A fitted model's guesses for possibly hypothetical materials (not calculations).

Compound; Method; Remark; Electron barrier from the first layer into the second [eV]
LaScO3/La0.5Bi0.5ScO3 heterostructure (substrate: KNbO3(001)); an ML model of a dielectric-dependent hybrid + SOC; this method failed a lab check; -1.51
β-Al1.25In0.5Ga0.25O3/β-Al1.25In0.25Ga0.5O3 heterostructure (substrate: β-Al0.75Ga1.25O3(010)); an ML model of a dielectric-dependent hybrid + SOC; this method failed a lab check; 0.42
K0.5Na0.5TaO3/LaAl0.75Y0.25O3 on SrZr0.5Ti0.5O3(001); an ML model of a dielectric-dependent hybrid + SOC; this method failed a lab check; 2.44
β-Al1.5In0.25Ga0.25O3/β-Al1.25In0.25Ga0.5O3 on β-Ga2O3(−201); an ML model of a dielectric-dependent hybrid + SOC; this method failed a lab check; -0.23
Ba0.5Sr0.5ZrO3/SrSn0.5Ti0.5O3 heterostructure (substrate: SrSnO3(001)); an ML model of a dielectric-dependent hybrid + SOC; this method failed a lab check; -0.31
Ba0.5Ca0.5TiO3/La0.5Y0.5Ga0.5Sc0.5O3 on NdScO3(001); an ML model of a dielectric-dependent hybrid + SOC; this method failed a lab check; 2.96
SrSnO3/CaHfO3 heterostructure (substrate: LaInO3(001)); an ML model of a dielectric-dependent hybrid + SOC; this method failed a lab check; 2.76
β-Al1.5In0.5O3/β-Al1.25In0.25Ga0.5O3 heterostructure (substrate: β-Al1.25In0.5Ga0.25O3(001)); an ML model of a dielectric-dependent hybrid + SOC; this method failed a lab check; -0.16
PbZr0.75Sn0.25O3/Ba0.5Ca0.5SnO3 heterostructure (substrate: KNbO3(001)); an ML model of a dielectric-dependent hybrid + SOC; this method failed a lab check; -0.32
BaTiO3/LaScO3 heterostructure (substrate: SrTiO3(001)); an ML model of a dielectric-dependent hybrid + SOC; this method failed a lab check; 2.81
BaSnO3/BaSn0.25Ge0.75O3 heterostructure (substrate: PrScO3(001)); an ML model of a dielectric-dependent hybrid + SOC; this method failed a lab check; -1.25
β-Al1.25In0.5Ga0.25O3/β-Al1.5Ga0.5O3 heterostructure (substrate: β-Al0.5In0.25Ga1.25O3(001)); an ML model of a dielectric-dependent hybrid + SOC; this method failed a lab check; 0.74
LaGa0.75Sc0.25O3/Sr0.5Ca0.5Sn0.25Ti0.75O3 heterostructure (substrate: K0.5Ag0.5TaO3(001)); an ML model of a dielectric-dependent hybrid + SOC; this method failed a lab check; -2.58
NaTaO3/LaAlO3 on Ca0.5Pb0.5Zr0.5Ge0.5O3(001); an ML model of a dielectric-dependent hybrid + SOC; this method failed a lab check; 1.32
Y0.5Bi0.5ScO3/La0.5Y0.5Al0.75Sc0.25O3 heterostructure (substrate: NaTaO3(001)); an ML model of a dielectric-dependent hybrid + SOC; this method failed a lab check; 1.55
AgNbO3/KNbO3 heterostructure (substrate: PrScO3(001)); an ML model of a dielectric-dependent hybrid + SOC; this method failed a lab check; 0.01